Estimates from a network trained on simulations for known or invented materials (not simulated directly)

tetragonal Zn3Fe2GeS8 (#114) by ML-r²SCAN+rVV10 (remark: without LO-TO splitting) -> highest-frequency Γ mode without LO–TO splitting 399 cm⁻¹
C (P63/mmc), dilute Si solute on C's site by ML-r²SCAN+rVV10 -> enthalpy of solution from the pure element 2.95 eV
monoclinic La2ScCrS6 (#14) by ML-r²SCAN and PBEsol+U -> optical permittivity ε_opt 9.5
tetragonal Ni4O(121) surface (#87) by ML-r2SCAN meta-GGA -> surface energy γ 1.51 J/m2
CuGa2 on c-BN(001) by ML-r2SCAN meta-GGA -> interface energy per unit area 4.31 J/m2
BaBZnF7 (P21/c) by ML-r2SCAN meta-GGA -> effective hole mass 19.8 m_0
tetragonal TiCu2Mg3 (#123) by ML-r2SCAN meta-GGA -> shear modulus 41.4 GPa
tetragonal CrFe4Co(001) surface (#123) by ML-r2SCAN meta-GGA -> electron work function 3.88 eV
orthorhombic SnIn (#43), Vac_In^0 defect, In-rich by ML-r2SCAN meta-GGA -> formation energy E_f 0.53 eV
monoclinic Zr2ON2 (#12) by ML-r2SCAN meta-GGA (remark: without LO-TO splitting) -> highest-frequency Γ mode without LO–TO splitting 760 cm⁻¹
hexagonal boron nitride (#194), C_N defect by an ML model of the study of a defect (r²SCAN+rVV10, against HSE06's band edges) (remark: further charges may be stable) -> ΔHf of the defect at EF = E_VBM + Eg/2 in its most favorable growth limit 1.60 eV
amorphous Pr0.8Zr0.2O1.6 on InAlAs2 by ML-r²SCAN with hybrid band edges (remark: a learned potential made the glass; this method failed a lab check; 4f levels left out) -> conduction band offset (CBO, barrier for electrons) 1.74 eV
In0.9375Ga0.0625P/In0.75Ga0.25As0.9375P0.0625 interface, pseudomorphic on InP(001) by ML-HSE06 + spin-orbit coupling (remark: this method failed a lab check) -> valence-band edge of the first layer above that of the second layer -0.46 eV
orthorhombic Ba6SrCuSn8O24 (#38) by ML-r²SCANh -> formation energy from the elements -2.31 eV per atom
amorphous Si14.5Al13Y5.6La4.1O62.9 by ML-r2SCAN meta-GGA (remark: a learned potential made the glass) -> per-atom formation energy -3.23 eV per atom
rhombohedral ordered Ta1.5Nb1.5O2 (#167) by ML-HSE06 hybrid DFT -> predicted band gap 0.00 eV
trigonal NiV2GeO8 (#147) by ML-HSE06 hybrid DFT -> optical permittivity ε_opt 3.79
monoclinic Sr8Pd2Ti (#12) by ML-r2SCAN meta-GGA -> plasma energy 1.54 eV
TaPd2/c-BN(001) Schottky contact by ML-r2SCAN meta-GGA -> interface energy per unit area 4.11 J/m2
tetragonal Rb2CuZnBr6 (#139) by ML-r²SCAN+U+rVV10 -> formation energy from the elements -1.22 eV per atom
triclinic Ga7FeO12 (#2), O_i defect by ML-r²SCAN with HSE06 band edges (remark: further charges may be stable) -> (+/0) CTL above the VBM 1.19 eV
RhTe/Si(001) Schottky contact by ML-r²SCAN with HSE06 band edges (remark: this method failed a lab check) -> n-type Schottky barrier 0.57 eV
triclinic RbKSnSe3 (#2) by ML-r²SCAN+rVV10 -> effective hole mass 2.46 m_0
monolayer WSSe (S side down) on TiTe2 by ML-r²SCAN+rVV10 -> energy per unit area to separate the interface into unrelaxed slabs 0.27 J/m2
hexagonal manganese aluminum(21-30) surface (#194) by ML-r2SCAN meta-GGA -> electron work function 4.34 eV
Er9S2 (I41/amd), (100) surface by ML-r2SCAN meta-GGA -> surface energy γ 1.09 J/m2
In0.9375Ga0.0625Sb/In0.5625Al0.3125Ga0.125Sb interface, pseudomorphic on In0.75Ga0.25Sb(001) by ML-HSE06 + spin-orbit coupling (remark: this method failed a lab check) -> conduction-band edge of the second layer above that of the first layer 0.32 eV
Li2O(111) with a Cr(110) overlayer by ML-r²SCAN+rVV10 with HSE06 band edges -> n-type Schottky barrier 4.99 eV
amorphous La21.8Al14.5Zr6.4O37.2N20 by ML-r²SCAN+rVV10 (remark: a learned potential made the glass) -> E 96 GPa
Mo2B/InGaP2(110) Schottky contact by ML-r2SCAN meta-GGA -> interface energy per unit area 1.34 J/m2
amorphous Si28.2Ta3Ti1.6O67.2 by ML-r2SCAN meta-GGA (remark: a learned potential made the glass) -> per-atom formation energy -2.94 eV per atom
orthorhombic MgCuCO4 (#74) by ML-r²SCAN+U (remark: without LO-TO splitting) -> highest-frequency Γ mode without LO–TO splitting 1469 cm⁻¹